## Sb$_{21}$Te$_{73}$Se$_6$ glass
ML-r2SCAN+D3 results
remark: a learned potential made the glass
ΔE$_{form}$: 0.0 eV atom⁻¹

## 27.8Al$_2$O$_3$–41.3SiO$_2$–20.6Y$_2$O$_3$–10.3Ta$_2$O$_5$ glass (mol%)
ML-DFT (r2SCAN) results
remark: a learned potential made the glass
ΔE$_{form}$: -3.2 eV atom⁻¹

## Si$_{23}$Te$_{53}$Se$_{24}$ glass
ML-r2SCAN+D3 results
remark: a learned potential made the glass
ΔE$_{form}$: -0.1 eV atom⁻¹

## 46.3Ga$_2$O$_3$–37.4MgO–16.3Y$_2$O$_3$ glass (mol%)
ML-DFT (r2SCAN) results
remark: a learned potential made the glass
ΔE$_{form}$: -2.7 eV atom⁻¹

## amorphous Sb33Ge16Si6Se45
ML-r2SCAN+D3 results
remark: a learned potential made the glass
ΔE$_{form}$: -0.1 eV atom⁻¹

## 75SiO$_2$–25Ta$_2$O$_5$ glass (mol%)
ML-DFT (r2SCAN) results
remark: a learned potential made the glass
ΔE$_{form}$: -2.9 eV atom⁻¹

## Si$_{0.73}$Al$_{0.22}$Sc$_{0.05}$O$_{1.676}$N$_{0.126}$ glass
ML-DFT (r2SCAN) results
remark: a learned potential made the glass
ΔE$_{form}$: -2.8 eV atom⁻¹

## amorphous As34Al31Mg18Ti17 oxide
ML-DFT (r2SCAN) results
remark: a learned potential made the glass
ΔE$_{form}$: -2.7 eV atom⁻¹

## amorphous As37Sb12Te51
ML-r2SCAN+D3 results
remark: a learned potential made the glass
ΔE$_{form}$: 0.1 eV atom⁻¹

## 58.7Y$_2$O$_3$–41.3SiO$_2$ glass (mol%)
ML-DFT (r2SCAN) results
remark: a learned potential made the glass
ΔE$_{form}$: -3.5 eV atom⁻¹

## amorphous As53Mg43Y4 oxide
ML-DFT (r2SCAN) results
remark: a learned potential made the glass
ΔE$_{form}$: -2.4 eV atom⁻¹

## 83.7SiO$_2$–16.3Ta$_2$O$_5$ glass (mol%)
ML-DFT (r2SCAN) results
remark: a learned potential made the glass
ΔE$_{form}$: -2.9 eV atom⁻¹

## Si$_{0.48}$Ta$_{0.41}$Sc$_{0.11}$O$_{1.166}$N$_{0.656}$ glass
ML-DFT (r2SCAN) results
remark: a learned potential made the glass
ΔE$_{form}$: -2.2 eV atom⁻¹

## Ge$_{40}$Te$_{43}$S$_{17}$ glass
ML-r2SCAN+D3 results
remark: a learned potential made the glass
ΔE$_{form}$: 0.0 eV atom⁻¹

## Si$_{0.67}$Y$_{0.33}$O$_{1.035}$N$_{0.533}$ glass
ML-DFT (r2SCAN) results
remark: a learned potential made the glass
ΔE$_{form}$: -2.5 eV atom⁻¹

## Al$_{0.59}$Si$_{0.36}$La$_{0.05}$O$_{0.84}$N$_{0.56}$ glass
ML-DFT (r2SCAN) results
remark: a learned potential made the glass
ΔE$_{form}$: -2.3 eV atom⁻¹

## amorphous Ga10Si7Te83
ML-r2SCAN+D3 results
remark: a learned potential made the glass
ΔE$_{form}$: 0.0 eV atom⁻¹

## amorphous Si56Ta44 oxynitride with 30% N
ML-DFT (r2SCAN) results
remark: a learned potential made the glass
ΔE$_{form}$: -2.3 eV atom⁻¹

## Sb$_5$Ga$_8$Se$_{67}$Te$_{20}$ glass
ML-r2SCAN+D3 results
remark: a learned potential made the glass
ΔE$_{form}$: -0.1 eV atom⁻¹

## amorphous Si81La19 oxynitride with 5% N
ML-DFT (r2SCAN) results
remark: a learned potential made the glass
ΔE$_{form}$: -2.9 eV atom⁻¹

## amorphous Si58Ta42 oxynitride with 8% N
ML-DFT (r2SCAN) results
remark: a learned potential made the glass
ΔE$_{form}$: -2.7 eV atom⁻¹

## Si$_{0.85}$Ti$_{0.15}$O$_{1.24}$N$_{0.507}$ glass
ML-DFT (r2SCAN) results
remark: a learned potential made the glass
ΔE$_{form}$: -2.3 eV atom⁻¹

## As$_{44}$Sb$_{56}$ glass
ML-r2SCAN+D3 results
remark: a learned potential made the glass
ΔE$_{form}$: 0.0 eV atom⁻¹

## 63.9SiO$_2$–21.1La$_2$O$_3$–15Al$_2$O$_3$ glass (mol%)
ML-DFT (r2SCAN) results
remark: a learned potential made the glass
ΔE$_{form}$: -3.2 eV atom⁻¹

## 35.7Ta$_2$O$_5$–23Al$_2$O$_3$–41.3SiO$_2$ glass (mol%)
ML-DFT (r2SCAN) results
remark: a learned potential made the glass
ΔE$_{form}$: -3.0 eV atom⁻¹

## Si$_{0.68}$Ta$_{0.26}$Al$_{0.06}$O$_{1.606}$N$_{0.329}$ glass
ML-DFT (r2SCAN) results
remark: a learned potential made the glass
ΔE$_{form}$: -2.5 eV atom⁻¹

## amorphous Mg46Si38Al16 oxide
ML-DFT (r2SCAN) results
remark: a learned potential made the glass
ΔE$_{form}$: -3.0 eV atom⁻¹

## Sb$_{40}$Ge$_{17}$Te$_{43}$ glass
ML-r2SCAN+D3 results
remark: a learned potential made the glass
ΔE$_{form}$: 0.0 eV atom⁻¹

## amorphous As40Si13Ga9S38
ML-r2SCAN+D3 results
remark: a learned potential made the glass
ΔE$_{form}$: -0.3 eV atom⁻¹

## Si$_{0.82}$Y$_{0.13}$Sc$_{0.05}$O$_{1.743}$N$_{0.111}$ glass
ML-DFT (r2SCAN) results
remark: a learned potential made the glass
ΔE$_{form}$: -2.9 eV atom⁻¹

## As$_{33}$Se$_{67}$ glass
ML-r2SCAN+D3 results
remark: a learned potential made the glass
ΔE$_{form}$: 0.0 eV atom⁻¹

## As$_{24}$Ge$_{18}$Si$_8$Se$_{22}$Te$_{28}$ glass
ML-r2SCAN+D3 results
remark: a learned potential made the glass
ΔE$_{form}$: 0.0 eV atom⁻¹